IrCo₄Fe (P6̄m2, #187) / ML-r2SCAN, quasi-harmonic to first order / αV/3 at 300 K (r2SCAN) 11 ppm/K
AlNiBa (P2₁3, #198) / ML-r2SCAN, quasi-harmonic to first order / αV/3 at 300 K (r2SCAN) 12 ppm/K
AlCuCaBa (R3m, #160) / ML-r2SCAN, quasi-harmonic to first order / αV/3 at 300 K (r2SCAN) 18 ppm/K
TlMnFe₂ (Fmmm, #69) / ML-r²SCAN / average linear thermal expansivity at T = 300 K 19 ppm/K